Properties predicted by machine learning for possibly hypothetical materials (not calculations).

Crystal, Symmetry, System, Method, Remark, Result
NiCr2Se4, "Fd-3m, no. 227", -, ML-GGA-PBEsol, -, elastic shear modulus 30.1 GPa
AgH4F5, "I4_1/a, no. 88", Ag_F center, ML-DD-RSH-CAM, further charges may be stable, (0/1−) CTL above the VBM 6.90 eV
ZrMoAu, Pnma, "neutral Mo vacancy, Mo-rich", ML-r²SCAN, -, formation energy 1.96 eV
AuAl2(111)/1L MoSe2 junction, -, -, ML-r²SCAN+rVV10, -, ideal work of separation (unrelaxed) 0.61 J/m^2
InSe2, "P2_1/c, no. 14", -, ML-r²SCAN+rVV10, -, estimated electronic band gap 0.70 eV
Zn4Se3Te, R3m, -, ML-GW (G0W0@r²SCAN), -, estimated electronic band gap 1.82 eV
Zn2SnSiAs4, "I-4, no. 82", Al_Zn center, ML-HSE, further charges may be stable, (1+/0) CTL above the VBM 1.37 eV
Ta3N5(110) (Cmcm) on top of BaNiO3(11-20) (P6_3/mmc), -, -, ML-r²SCAN+rVV10, this method failed a lab check, work of interfacial separation 1.71 J/m^2